Estimates, from a fitted model

ML-estimated band-gap energy [eV]:
K1.25Bi7.25Pb3.5S0.01Se14.99, 0.46
Al0.6B1.4O3, 7.56
In2Te2.55S0.45, 1.10
Sr2SiSe2Te2, 1.86
CuGeIrSe4, 0.75
MoSi1.94Pb0.06, 0.29
TcI3, 0.92
EuAg2SnSe4, 1.53
LiDy2Cl5, 1.56
BaEu2Ge2S6O, 2.27
Sc0.3Ga0.7N, 3.62
SrTiSeO0.4S1.6, 0.55
EuLiAsSe4 (Ama2), 1.38
LiGdBr3Cl, 5.10
Ag3SBr0.83I0.17, 1.08
Sn0.8Ca0.2S, 1.20